# Output of a DFT surrogate for possibly hypothetical materials (not simulated directly)

Zn3MnO4 (Pmn21, No. 31)
functional: ML-r²SCAN+U
me*: 0.230 m₀

C7H12N12O4S (P-1, No. 2)
functional: ML-r²SCAN+rVV10
me*: 13.6 m₀

Y4Sc4Te7Se2S6 (P1, No. 1)
functional: ML-DFT-r2SCAN
me*: 0.42 m₀

P26H10N4S4 (Pmmn, No. 59)
functional: ML-r²SCAN+rVV10
me*: 1.37 m₀